Machine-learning estimates, not calculations

La2O3 (space group P-3m1), As migration by the interstitial mechanism, hexagonal, charge +5
functional: ML-predicted DFT (r2SCAN)
migration barrier: 2.12 eV

alpha-quartz GeO2 (space group P3121), Ba on Ge's site next to N on O's site
functional: surrogate hybrid DFT (HSE06)
remark: shallow levels aren't counted
transition level above valence band (+2/+1): 1.33 eV

quartz (silicon dioxide) (space group P3₂21), complex formed by an As atom occupying an O lattice site and a C atom occupying an O lattice site
functional: ML-predicted hybrid DFT (HSE06)
binding energy (positive if they attract) (As_O(0) + C_O(0) → As_O–C_O(0)): 2.96 eV

corundum (aluminum oxide), complex formed by a Ca atom occupying an Al lattice site and a Te atom occupying an O lattice site
functional: surrogate hybrid DFT (HSE06)
remark: shallow levels aren't counted
transition level above valence band (+5/+4): 0.26 eV